Surrogate-model predictions

{"compound": "hexagonal Sc5Si3(10-10)/hexagonal WN(10-10)", "method": "ML-r2SCAN+rVV10", "work of separation [J/m²]": 2.96}
{"compound": "P63/mcm Zr5Al3C(10-10) on P4mm BaTiO3(110)", "method": "ML-r2SCAN+rVV10", "remark": "this method failed a lab check: work of separation", "work of separation [J/m²]": 1.9}
{"compound": "cubic YSe(100)/orthorhombic Ba2ZnAs2(110)", "method": "ML-r2SCAN+rVV10", "remark": "this method failed a lab check: work of separation", "work of separation [J/m²]": 0.48}
{"compound": "rock-salt GdSb(100)/tetragonal BaNb7O9(001)", "method": "ML-r2SCAN+rVV10", "work of separation [J/m²]": 1.76}
{"compound": "P-6m2 ZrTe(10-10) on I4/mmm Sr3Ti2O7(001)", "method": "ML-r2SCAN+rVV10", "remark": "this method failed a lab check: work of separation", "work of separation [J/m²]": 0.44}
{"compound": "tetragonal Hf3Te2(001)/tetragonal MnAl(201)", "method": "ML-r2SCAN+rVV10", "work of separation [J/m²]": 0.8}
{"compound": "Pnma MgB4(100) on Fm-3m Mg2Si(111)", "method": "ML-r2SCAN+rVV10", "work of separation [J/m²]": 1.29}
{"compound": "Pm-3m SrHg(100) on I4/mmm Nd2O2Te(103)", "method": "ML-r2SCAN+rVV10", "remark": "this method failed a lab check: work of separation", "work of separation [J/m²]": 0.93}